Approximate values from a learned model for known or invented materials (not first-principles results):

crystal; symmetry; case; method; remark; result
NbSeBr₃; P2/c, no. 13; vacancy on the Se sublattice, under the most favorable growth conditions for the defect; ML-r2SCAN+rVV10 with HSE06 band edges; further charges may be stable; defect formation energy with E_F halfway between the VBM and CBM 0.5 eV
SiTeSe; Cc, no. 9; S at the Se position, under the most favorable growth conditions for the defect; ML-r2SCAN+rVV10 with HSE06 band edges; further charges may be stable; defect formation energy with E_F halfway between the VBM and CBM 0.0 eV
ZnZrO3; R-3c; Zr vacancy, in the growth that favours it most; ML-r2SCAN with HSE06 band edges; further charges may be stable; defect formation energy with E_F halfway between the VBM and CBM 2.4 eV
ZrSnS₃; Pnma, no. 62; Bi at the S position, under the most favorable growth conditions for the defect; ML-r2SCAN+rVV10 with HSE06 band edges; further charges may be stable; defect formation energy with E_F halfway between the VBM and CBM 1.6 eV
Bi₁₂SnO₂₀; I23, no. 197; interstitial Ni; an ML model of the study of a defect (r2SCAN, against HSE06's band edges); further charges may be stable; mid-gap defect formation energy in the most favourable chemical-potential limit 1.2 eV
Cu₂MgSiSe₄; Pmn2₁, no. 31; vacancy on the Se sublattice, under the most favorable growth conditions for the defect; ML-r2SCAN with HSE06 band edges; further charges may be stable; defect formation energy with E_F halfway between the VBM and CBM 2.4 eV
GaAl₇O₁₂; R-3, no. 148; interstitial C; an ML model of the study of a defect (r2SCAN, against HSE06's band edges); further charges may be stable; mid-gap defect formation energy in the most favourable chemical-potential limit 7.5 eV
SnGe₇Te₈; R3m, no. 160; interstitial Cu; an ML model of the study of a defect (r2SCAN+rVV10, against HSE06's band edges); further charges may be stable; mid-gap defect formation energy in the most favourable chemical-potential limit 1.4 eV
Zn₂As₂Se₅; C2, no. 5; interstitial H; an ML model of the study of a defect (r2SCAN+rVV10, against HSE06's band edges); further charges may be stable; mid-gap defect formation energy in the most favourable chemical-potential limit 1.3 eV
CaAg₂TeS₄; I222, no. 23; vacancy on the S sublattice, under the most favorable growth conditions for the defect; ML-r2SCAN with HSE06 band edges; further charges may be stable; defect formation energy with E_F halfway between the VBM and CBM 0.8 eV
Zn₄CoSi₃Se₈; P1, no. 1; Zn-on-Co antisite defect, under the most favorable growth conditions for the defect; ML-r2SCAN+rVV10 with HSE06 band edges; further charges may be stable; defect formation energy with E_F halfway between the VBM and CBM 0.2 eV
TlAsS₂O₈; R-3, no. 148; F at the O position, under the most favorable growth conditions for the defect; ML-r2SCAN with HSE06 band edges; further charges may be stable; defect formation energy with E_F halfway between the VBM and CBM 0.8 eV
MgHg₂CdSe₄; I-42m, no. 121; interstitial H; an ML model of the study of a defect (r2SCAN+rVV10, against HSE06's band edges); further charges may be stable; mid-gap defect formation energy in the most favourable chemical-potential limit 0.9 eV
Li8N2S; I41md; Li vacancy, in the growth that favours it most; ML-r2SCAN with HSE06 band edges; further charges may be stable; defect formation energy with E_F halfway between the VBM and CBM 0.4 eV
YMgAlSe4; Imma; Cl on Se's site, in the growth that favours it most; ML-r2SCAN+rVV10 with HSE06 band edges; further charges may be stable; defect formation energy with E_F halfway between the VBM and CBM -0.6 eV
Al₂MoO₅; Pnnm, no. 58; Mo self-interstitial, under the most favorable growth conditions for the defect; ML-r2SCAN with HSE06 band edges; further charges may be stable; defect formation energy with E_F halfway between the VBM and CBM 3.0 eV
tetragonal double perovskite Sr₂GaSbO₆; -; Zn at the Sb position, under the most favorable growth conditions for the defect; ML-r2SCAN with HSE06 band edges; further charges may be stable; defect formation energy with E_F halfway between the VBM and CBM 3.3 eV
Sc2Si2O7; Fd-3m; interstitial H; an ML model of the study of a defect (r2SCAN, against HSE06's band edges); further charges may be stable; mid-gap defect formation energy in the most favourable chemical-potential limit 1.8 eV
Ca₂GeSe₄; Ama2, no. 40; F at the Se position, under the most favorable growth conditions for the defect; ML-r2SCAN+rVV10 with HSE06 band edges; further charges may be stable; defect formation energy with E_F halfway between the VBM and CBM 1.5 eV
strontium metasilicate; C2/c, no. 15; Zr at the O position, under the most favorable growth conditions for the defect; ML-r2SCAN with HSE06 band edges; further charges may be stable; defect formation energy with E_F halfway between the VBM and CBM 2.8 eV
BeZnSi2P4; I-4; C on P's site, in the growth that favours it most; ML-r2SCAN with HSE06 band edges; further charges may be stable; defect formation energy with E_F halfway between the VBM and CBM 1.6 eV
tilasite (CaMg(AsO₄)F); -; Se at the As position, under the most favorable growth conditions for the defect; ML-r2SCAN with HSE06 band edges; further charges may be stable; defect formation energy with E_F halfway between the VBM and CBM 0.6 eV
FeAl2O4; P1; Fe on Al's site, in the growth that favours it most; ML-r2SCAN with HSE06 band edges; further charges may be stable; defect formation energy with E_F halfway between the VBM and CBM 0.2 eV
NiMg₂AlTe₄; I-4, no. 82; interstitial H; an ML model of the study of a defect (r2SCAN+rVV10, against HSE06's band edges); further charges may be stable; mid-gap defect formation energy in the most favourable chemical-potential limit 1.4 eV
barium orthostannate; I4/mmm, no. 139; Ba self-interstitial, under the most favorable growth conditions for the defect; ML-r2SCAN with HSE06 band edges; further charges may be stable; defect formation energy with E_F halfway between the VBM and CBM 4.1 eV
YScO₂Se; P2₁/m, no. 11; Mn at the Sc position, under the most favorable growth conditions for the defect; ML-r2SCAN with HSE06 band edges; further charges may be stable; defect formation energy with E_F halfway between the VBM and CBM 0.9 eV
RbK2PuBr6; P21/c; Rb on Pu's site, in the growth that favours it most; ML-r2SCAN+rVV10 with HSE06 band edges; further charges may be stable; defect formation energy with E_F halfway between the VBM and CBM 1.0 eV
copper tungsten sulfide; I-42m, no. 121; Pd at the W position, under the most favorable growth conditions for the defect; ML-r2SCAN+rVV10 with HSE06 band edges; further charges may be stable; defect formation energy with E_F halfway between the VBM and CBM 2.4 eV
K₂MnCr₂S₆; C2/m, no. 12; interstitial Cu; an ML model of the study of a defect (r2SCAN, against HSE06's band edges); further charges may be stable; mid-gap defect formation energy in the most favourable chemical-potential limit 0.6 eV
Y₃Cu₃Sb₄; I-43d, no. 220; Mg at the Sb position, under the most favorable growth conditions for the defect; ML-r2SCAN with HSE06 band edges; further charges may be stable; defect formation energy with E_F halfway between the VBM and CBM 2.5 eV
Bi₆WO₁₂; R-3, no. 148; N at the O position, under the most favorable growth conditions for the defect; ML-r2SCAN+rVV10 with HSE06 band edges; further charges may be stable; defect formation energy with E_F halfway between the VBM and CBM 2.4 eV
Al2O3; Pbcn; Be on Al's site, in the growth that favours it most; ML-r2SCAN with HSE06 band edges; further charges may be stable; defect formation energy with E_F halfway between the VBM and CBM 1.4 eV